# Estimates from a network trained on simulations for materials that may not exist

Compound  Space group  Functional  Hyperbolic bandwidth [eV]
RuAu₄Cu  Pmmm  ML-DFT-r2SCAN  0.00
Sr3Sc8Pt  R-3m  ML-DFT-r2SCAN  0.00
Ti4ZnAuC2  P-6m2  ML-DFT-r2SCAN  0.00
YAg₂Ga₂  Imm2  ML-DFT-r2SCAN  0.00
SrCeCuS₄  P2₁/m  ML-DFT-r2SCAN  0.57
Rh₂ZnAl₃  R3m  ML-DFT-r2SCAN  0.00
Ca₂Rh₂Si  C2/c  ML-DFT-r2SCAN  0.00
ScCrTe₄  Imma  ML-r2SCAN+rVV10  0.00
Y₄SiAs₂S  I4̄m2  ML-DFT-r2SCAN  0.00
Sc₅Nb₃  Cmmm  ML-DFT-r2SCAN  0.00
Sc₄CPS₂  P2/m  ML-DFT-r2SCAN  0.00
Ni2IrSe6  C2/m  ML-DFT-r2SCAN  0.00
ordered ScIn₀.₅Al₀.₅  P4/mmm  ML-DFT-r2SCAN  0.00
ZrNiSn5  P4/mmm  ML-DFT-r2SCAN  0.00
YAg₃In₂  P3̄m1  ML-DFT-r2SCAN  0.00
Ru₄CuC₂Bi  P6̄m2  ML-DFT-r2SCAN  0.00